Note: every value here is a machine-learned estimate of the named method's result; none was calculated or measured. Some random noise has been added.

For a system consisting of platinum (111) on vanadium nitride (001) with an amount of O equivalent to 1/4 ML between them (remark: this method has passed no lab check, and failed one on pairs that react), the ML-estimated r2SCAN+rVV10 separation energy per unit area (after relaxation, impurity kept on the side that minimizes the energy) is about 0.78 J/m2.
The table lists the ML-estimated r2SCAN+rVV10 relaxed separation work for magnesium (0001) on magnesium oxide (001) with 6.2 atoms/nm² of S trapped beneath the film (remark: this method failed a lab check: a work of adhesion's change between two substrates) as 0.4 J/m2.
Note that the ML-estimated r2SCAN+rVV10 relaxed work of separation (cost per unit area of detaching the film, with the impurity on the more favourable face) for ruthenium aluminide (110)/baddeleyite-type hafnium oxide (111) with 4.1 atoms/nm² of Mg between film and substrate (remark: this method failed a lab check: a work of adhesion's change between two substrates) is about 1.2 J/m2.
System: the nickel (001)/baddeleyite-type hafnium oxide (001) stack with O at an areal density of 9.5 nm^-2 between the layers (remark: not checked against measurements); functional: ML-estimated r²SCAN; relaxed work of adhesion: 0.9 J/m2.
Q: What is the ML-estimated r²SCAN relaxed work of separation for molybdenum diboride (10-14) coated with iridium (111), with 2.9 atoms of B per square nanometre at the boundary (remark: not checked against measurements)? A: 4.0 J/m2.
Evaluating the relaxed work of separation (cost per unit area of detaching the film, with the impurity on the more favourable face) for Ti-terminated Ti2AlC (0001) covered first with 10.3 O atoms per square nanometre and then with lead (001) (remark: not checked against measurements) with ML-estimated r²SCAN gives 0.28 J/m2.
We report the ML-estimated r²SCAN relaxed work of separation (impurity left on the energetically preferred surface) for the gold (001)/Si-terminated cobalt monosilicide (111) junction incorporating N at a coverage of 0.94 ML (remark: not checked against measurements) as about 0.5 J/m2.
ML-estimated r2SCAN+rVV10 puts the relaxed interfacial work of separation for the silver (111)/rock salt-type tantalum nitride (001) stack with 1.2e15 atoms/cm² of N between the layers (remark: this method has passed no lab check, and failed one on pairs that react) at about 1.4 J/m2.
In the case of lanthanum hexaboride (111) covered first with F at a coverage of 0.62 ML and then with aluminum (111) (remark: this method has passed no lab check, and failed one on pairs that react), the film-substrate work of separation (including relaxation, with the impurity remaining on the surface where it is more stable) from ML-estimated r2SCAN+rVV10 is about 0.4 J/m2.
